Approximate values: calculated results with some random noise added.

The table lists the approximate DFT (r2SCAN) association energy (positive = bound) for (F_O–Hf_Al)^0 from F_O^1+ + Hf_Al^1- for F on O's site next to Hf on Al's site in theta-Al2O3 (C2/m) as about 0.83 eV.
Based on approximate r²SCAN+rVV10, the work per unit area to separate the interface into two free surfaces for Fm-3m PtIn2(111) on Fm-3m Pb(111) is estimated at 1.7 J/m2.
The approximate r²SCAN+rVV10 with HSE06 band edges functional places the VBO (film relative to the substrate) for WSe2(0001) grown on Sb2Te3(0001) at about 0.26 eV.
Checked the approximate hybrid DFT (HSE06) impurity energy on the Ga sublattice in the first atomic plane of GaN, referenced to the principal interfacial site for B in place of Al or Ga at the interface of AlN on GaN(0001) (2.85×10¹⁴ per cm²) and got 0.01 eV.
Turning to a TiAl3(001)/PbS(100) junction (remark: this method failed a lab check: work of separation), the approximate r²SCAN+rVV10 work per unit area to separate the interface into two free surfaces amounts to 1.96 J/m2.
According to approximate DFT (r2SCAN), the highest saddle-point energy for solute jumps for vacancy-assisted diffusion of substitutional In on Y sites in bixbyite Y2O3 (q = -3) equals about 2.44 eV.
According to approximate hybrid DFT (HSE06), the transition level ε(1+/0) measured from the VBM for an Y_Zr-H_i pair in baddeleyite (ZrO2) equals about -0.13 eV.
For LaCu2 on ZnS(001) (remark: this method failed its lab check), the ΦBn expected from approximate r²SCAN with HSE06 band edges is about 0.47 eV.
Approximate dielectric-dependent hybrid + SOC CBO (second layer relative to the first layer) for SrZr0.5Hf0.5O3/SrSnO3 on SrSnO3(001) (remark: this method failed a lab check: barrier for electrons): -1.9 eV.
At the approximate r²SCAN+rVV10 with HSE06 band edges level, the VBO (bottom layer relative to the top layer) for a PbBi2Te4/BiClTe van der Waals heterostructure (remark: this method failed a lab check: barrier for holes) is about -0.35 eV.
Within the approximate r²SCAN (Ansatz, unrelaxed) approximation, the dopant segregation energy referenced to the bulk for Ga replacing Ge at site 5 of an amorphous Ti0.33(Si,Ge)0.67 film in contact with Si0.5Ge0.5 (sample 2, coordination: 5 Ti, 1 Ge, 1 Si) takes the value -0.34 eV.
For a Ti_Hf-V_O pair in zircon-type HfSiO4, the transition level ε(1+/0) measured from the VBM at the approximate PBE0 level of theory is 4.4 eV.
Approximate r²SCAN+rVV10 with HSE06 band edges CBO (film relative to the substrate) for Bi2O2Se(101) grown on SnF4(001): 1.08 eV.
With the approximate r²SCAN (VASP, relaxed, k points: 4, spin orbit: False) functional, the dopant segregation energy referenced to the bulk for the tin impurity occupying silicon site 1 in plane 4, surrounded by 4 Si, at an amorphous Mo0.33Si0.67 contact on silicon (sample 3) works out to 0.33 eV.
The band offset shift (Ge − Si) for interstitial oxygen at the interface of germanium grown on (111)-oriented silicon (at a coverage of 1.95 × 10¹⁴ atoms cm⁻²), according to approximate hybrid DFT (HSE06), is -0.03 eV.
For the transition level ε(1-/2-) measured from the VBM for a C_Si-V_N pair in β-Si3N4 (remark: C_Si–v_N can rearrange into a lower defect), the approximate PBE0 value is 4.21 eV.
We report the approximate r²SCAN (VASP, on a learned potential's structure, cutoff ev: 450, mesh ang: 32) segregation energy per point defect for a Σ27(115) CSL boundary in copper with interstice 2 occupied by O and the host atom at the large-volume site replaced by S as about -0.21 eV.
